Machine-learning estimates, not calculations

compound	theory	remark	work of separation [J/m²]
Ca(100) grown on Na₂HgO₂(001)	ML-predicted r2SCAN+rVV10	this method failed a lab check: work of separation	0.94
Ta₅Ge₃(101) grown on Ba₃As₂O₈(0001)	ML-predicted r2SCAN+rVV10	this method failed a lab check: work of separation	1.02
CaHCl(001) grown on cubic C(100)	ML-predicted r2SCAN+rVV10	-	0.59
MgGeO₃(110) grown on Sm₂O₂Te(103)	ML-predicted r2SCAN+rVV10	-	1.1
Zr(0001) on Ni2Si(210) (Co2Si structure)	ML-predicted r2SCAN+rVV10	this method has passed no lab check, and failed one on pairs that react	4.24
Tm(0001) grown on ZrRu(110)	ML-predicted r2SCAN+rVV10	-	3.4
Mo(110) grown on AlP(111)A	ML-predicted r2SCAN+rVV10	this method failed a lab check: work of separation	3
AlN(101̄0) grown on CuGaO₂(011̄2)	ML-predicted r2SCAN+rVV10	-	1.49
PtSi(011) grown on SrGa₂Te₄(110)	ML-predicted r2SCAN+rVV10	this method failed a lab check: work of separation	1.24
CrB(010) grown on BeSe(110)	ML-predicted r2SCAN+rVV10	this method failed a lab check: work of separation	1.79
ZrMo₂(111) grown on Cr(111)	ML-predicted r2SCAN+rVV10	-	4.49
CuRhO₂(101̄4) grown on AgGaS₂(101)	ML-predicted r2SCAN+rVV10	-	1.1
TbHg(110) grown on Ti₃AlN(110)	ML-predicted r2SCAN+rVV10	-	3.1
Pnma Cr3C2(001) on P-4m2 AlInAs2(001) [zincblende (100)]	ML-predicted r2SCAN+rVV10	this method failed a lab check: work of separation	2.08
Ti₃AlN(110) grown on RuGa₂(001)	ML-predicted r2SCAN+rVV10	this method failed a lab check: work of separation	3.82
Ti₃AlC₂(0001) grown on Os(101̄1)	ML-predicted r2SCAN+rVV10	-	6.24